Within ML-r2SCAN, H<sub>27</sub>C<sub>37</sub>S<sub>3</sub>N<sub>9</sub> (#4) is found to have a wavenumber of the most intense infrared band of 1572 cm-1.
Within ML-r2SCAN, C<sub>4</sub>NiTi<sub>7</sub>W (#187) is found to have an absorptive part of the interband relative permittivity at 2 eV of 17.7.
KIn2TiCl6 (P-1, triclinic) was studied in ML-r2SCAN+U shifted to the HSE06 gap, where its refractive index n (λ → ∞) equals 1.95.
Within ML-r2SCAN, AgGa<sub>3</sub>MgRh (#12) is found to have a reflectance at a wavelength of 450 nm of 59.3 %.